Output of a DFT surrogate for real and hypothetical materials (not first-principles results).

| compound | space group | theory | remark | maximum zone-center phonon frequency (no LO-TO splitting) [cm⁻¹] |
|---|---|---|---|---|
| CeAsO4 | P21/c | ML-r²SCAN+U | without LO-TO splitting | 876 |
| AsP | No. 62 | ML-r2SCAN | without LO-TO splitting | 407 |
| ZnFeSi2O6 | No. 15 | ML-r²SCAN+U | without LO-TO splitting | 1056 |
| Na6InSb3 | P-4m2 | ML-r²SCAN+rVV10 | without LO-TO splitting | 202 |